ML estimates for known or invented materials (not simulated directly)

| Formula | Space group | Case | Theory | Remark | Formation energy with Fermi level in mid gap [eV] |
|---|---|---|---|---|---|
| La2Zr2O7 (lanthanum zirconate) | Fd-3m | cobalt at the zirconium position (Co_Zr), under the most favorable growth conditions for the defect | ML-r2SCAN with HSE06 band edges | further charges may be stable | 0.9 |